Estimated by a model fitted to DFT

Compound  Method  Remark  Work per unit area to separate the interface into two free surfaces [J/m^2]
Cmcm ScSi(010) on Fd-3m ScNi2(110)  surrogate r2SCAN+rVV10  -  3.35
film of Cu3Sn(100) (Pmmn) on titanium disilicide (010) (Fddd)  surrogate r2SCAN+rVV10  -  2.66
Fm-3m Pt(111) on Fm-3m RbI(100)  surrogate r2SCAN+rVV10  this method failed a lab check: work of separation  0.68
film of rhenium(10-10) (P63/mmc) on YIr2(111) (Fd-3m)  surrogate r2SCAN+rVV10  -  4.67
film of germanium dioxide (110) (P42/mnm) on titanium dioxide (100) (P42/mnm)  surrogate r2SCAN+rVV10  -  0.5
film of HoTl(111) (Pm-3m) on zinc metatitanate (0001) (R-3)  surrogate r2SCAN+rVV10  this method failed a lab check: work of separation  2.69
F-43m BeS(110) on Pnma Ca3SiO(100)  surrogate r2SCAN+rVV10  -  0.6
film of YPt2(100) (Fd-3m) on germanium(110) (Fd-3m)  surrogate r2SCAN+rVV10  this method failed a lab check: work of separation  2.61